Machine-learning estimates, not calculations

According to surrogate HSE06, a nearest-neighbor pair of Y in place of one Al atom and an As atom occupying an O site in α-Al2O3 [R-3c] (remark: shallow levels aren't counted) has a depth of the +1/0 level below the CBM of 5.21 eV.
At the ML-HSE06 hybrid DFT level, substitutional lithium on the hafnium site complexed with the vanadium interstitial in monoclinic HfO2 (remark: shallow levels aren't counted) shows a (0/−) thermodynamic transition level below the conduction band edge of 2.16 eV.
According to ML-HSE06, Re at a site normally held by C and substitutional Si on the C site side by side in cubic diamond (C) (remark: shallow levels aren't counted) has a depth of the 0/-1 level below the CBM of 0.52 eV.
According to ML-HSE06, Hf occupying one Sc site with Ba on the Sc sublattice as its nearest neighbour in bixbyite Sc2O3 (remark: shallow levels aren't counted) has a +2/+1 thermodynamic level below the CBM of 5.06 eV.
According to estimated HSE06, a complex of interstitial N and interstitial vanadium in zinc-blende gallium arsenide (remark: shallow levels aren't counted) has a transition level below conduction band (+2/+1) of 1.34 eV.
At the ML-estimated HSE06 level, a vacancy left by a missing Si atom paired with one C atom in an interstitial position at nearest-neighbour distance in diamond cubic Si [Fd-3m] (remark: shallow levels aren't counted) shows a 0/-1 level below the conduction band minimum of 0.21 eV.
At the estimated HSE06 level, iron at an aluminum site paired with a molybdenum atom occupying an aluminum site in wurtzite AlN (remark: shallow levels aren't counted) shows a charge transition level (-1/-2) below the conduction band minimum of 0.53 eV.
At the ML-predicted HSE06 level, magnesium at a zinc site next to phosphorus in place of one oxygen atom in wurtzite ZnO (remark: shallow levels aren't counted) shows a +1/0 thermodynamic level below the CBM of 1.51 eV.
According to estimated HSE06, the 1NN complex of Y occupying one Ga site with the As-on-N substitution in wurtzite GaN [P63mc] (remark: shallow levels aren't counted) has a charge transition level (+4/+2) below the conduction band minimum of 3.18 eV.